| Compound | Space group | Case | Functional | Remark | Result |
|---|---|---|---|---|---|
| Y3Zr2Zn6Pd2Au3 | P6322 | - | ML-r²SCAN | - | estimated E_gap 0.0 eV |
| Al0.4375Ga0.5625As0.4375Sb0.5625/In0.5Al0.5P heterostructure grown on In0.375Al0.625As(001) | - | - | ML-HSE06 with spin–orbit coupling | this method failed a lab check | band offset VBM(Al0.4375Ga0.5625As0.4375Sb0.5625) − VBM(In0.5Al0.5P) 1.0 eV |
| Bi(TeO3)Cl | Pnma | at 300 K | ML-r²SCAN | - | isotopically pure κ_ph 1.0 W/(m·K) |
| Mg6Bi2S3 | C2/m | (10-1) surface | ML-r2SCAN+rVV10 | - | E_vac − E_VBM 4.1 eV |
| NiSn(ScO3)2 | R-3 | - | ML-r2SCAN+U | - | estimated E_gap 3.9 eV |
| Ca6In8Cu5PS17 | P-1 | - | ML-r²SCAN | - | shear modulus 33 GPa |
| GaSb/In0.4375Al0.5625As0.625P0.375 heterostructure grown on GaAs(001) | - | - | ML-HSE06 with spin–orbit coupling | this method failed a lab check | band offset VBM(GaSb) − VBM(In0.4375Al0.5625As0.625P0.375) 1.5 eV |
| AuIn2/4H-SiC(000-1) Schottky contact | - | - | ML-r²SCAN | - | interface energy E_int 1.9 J/m² |
| Nb2VW | Fm-3m | - | ML-r²SCAN | - | estimated E_gap 0.0 eV |
| 1L SnS2 contacted by Y(10-10) | - | - | ML-r2SCAN+rVV10 with HSE06 band edges | this method failed a lab check | Schottky barrier height for electrons 0.6 eV |
| RuIrP | F-43m | (110)-oriented surface | ML-r²SCAN | - | WF 4.9 eV |
| Ag2CdTiS4 | Pmn21 | neutral V_{S}, in the sulfur-rich limit | ML-r²SCAN | - | E_form 2.4 eV |
| Ba12Lu5Bi9O42 | I4/m | - | ML-r²SCAN | - | conduction-band effective mass 0.4 m0 |
| Dy2O3(110) covered by Mo(100) | - | - | ML-r2SCAN+rVV10 | this method failed a lab check | W_sep 1.8 J/m² |
| Cu3In2AlSe6 | C2 | - | ML-r2SCAN+rVV10 | - | estimated E_gap 0.4 eV |
| Na4Nb10Bi5 | P6/mmm | - | ML-r²SCAN | - | plasma energy ħω_p 2.4 eV |